Estimates, from a fitted model

# ML-estimated ε_0
Ti2FeCa2O7: 43.4
Ti0.25Zr0.25Hf0.25Pb0.005Sn0.245O2: 28.0
Co0.8Ni0.2Cu2O3: 12.3
Pr0.56Ca0.44CoO3: 20.8
Ti2P4H2Se15: 11.0
NiO3Tb: 22.0
Ba3LiRuCl3O4: 10.3
Nb2Ba5As2O15: 15.6
Ce0.95Y0.05O1.99 (Fm-3m): 23.7
Cd3Ge2I6Br8: 7.6
Al0.61In0.39N: 10.3
Er2Y2B3NO12: 10.9
Rb2H4CuI4O2: 5.7
Pb4Cr2La4K2O21: 17.2
LiFeH4C2: 8.4
Sr4GdB3O10: 10.7
trigonal Te0.92Se0.08 (No. 154): 35.4
CoMn2Ge2Se7: 12.2
Sc3LaSr4O10: 20.5
trigonal Sc2O2Se (No. 164): 16.5
Ba2YbTa0.15Nb0.85Ce0.018O6.04: 34.0
SeF6: 3.59
Ba2Nb0.95Ta0.05InLa0.036O6.05: 30.2
AgNiPO4: 8.8
SnMgY2GeO8: 12.6
Co2CdAsH7O9: 8.3
Pb0.9Na0.1HfO3: 93
monoclinic Cr2KNaO7 (No. 14): 6.6
Tm0.096Sc0.9193H0.0587Y0.926O3: 23.2
Ta2Ti3Te5O21: 54
Ni2BHO4: 8.1
ZrBaP2O8: 12.1